Surrogate-model predictions

At the ML-HSE06 level, substitutional Ta on the Hf sublattice beside In at a Hf site in HfO2 in Pca21 shows a defect-pair binding energy for In_Hf(-1) + Ta_Hf(-1) → In_Hf–Ta_Hf(-2) of -0.1 eV.
According to estimated HSE06, the Bi_C-F_C complex in 4H-SiC in P63mc has an energy released by the reaction Bi_C(-1) + F_C(0) → Bi_C–F_C(-1) of 2.03 eV.